Machine-learning estimates, not calculations

With ML-HSE06, we obtain for C on Si's site next to Cl on C's site in 3C-SiC a binding energy (positive if they attract) (between neutral defects) of 2.43 eV.
With ML-estimated HSE06, we obtain for the V_O defect directly beside N at an interstitial site in monoclinic HfO2 (P21/c) a binding energy (positive if they attract) (between neutral defects) of 3.41 eV.
Calculations on a nearest-neighbor pair of a Cr_i interstitial and substitutional C on the Al sublattice in α-Al2O3 (R-3c) with ML-estimated HSE06 yield a defect-pair binding energy for C_Al(+1) + Cr_i(+1) → C_Al–Cr_i(+2) of 1.41 eV.
Calculations on the V_Zn defect with P substituting for Zn as its nearest neighbour in zinc-blende ZnSe with estimated HSE06 yield a complex binding energy with E_F at mid-gap of 0.95 eV.